Machine-learning estimates, not calculations

Task: estimate the ML-predicted r2SCAN+rVV10 result for VTc(110) deposited on Hf<sub>3</sub>AlN(001).
Answer: W<sub>sep</sub> 4.28 J m-2

Q: What does ML-predicted r2SCAN+rVV10 give for K(110) on Si2N2O(110) (sinoite structure) (remark: this method failed its lab check)?
A: The W<sub>sep</sub> is 1.2 J m-2.

Q: What does ML-predicted r2SCAN+rVV10 give for pentaniobium trisilicide (110) deposited on hafnium(10-11)?
A: The W<sub>sep</sub> is 4.04 J m-2.

Task: estimate the ML-predicted r2SCAN+rVV10 result for cadmium(0001) deposited on hexagonal niobium nitride (10-12).
Answer: W<sub>sep</sub> 2.43 J m-2

Task: estimate the ML-predicted r2SCAN+rVV10 result for P-421c Pd4S(001) on Fm-3m Th(100).
Answer: W<sub>sep</sub> 4.65 J m-2

Q: What does ML-predicted r2SCAN+rVV10 give for Co<sub>2</sub>MnSn(111) deposited on HfMo<sub>2</sub>(111)?
A: The W<sub>sep</sub> is 5.13 J m-2.

Q: What does ML-predicted r2SCAN+rVV10 give for the CuPd(110)/VSi-terminated trivanadium silicide (001) interface (remark: this method has passed no lab check, and failed one on pairs that react)?
A: The W<sub>sep</sub> is 4.25 J m-2.

Q: What does ML-predicted r2SCAN+rVV10 give for titanium disilicide (010) (Cmcm) deposited on Sr<sub>2</sub>SnS<sub>4</sub>(100) (remark: this method failed a lab check: work of separation)?
A: The W<sub>sep</sub> is 1.49 J m-2.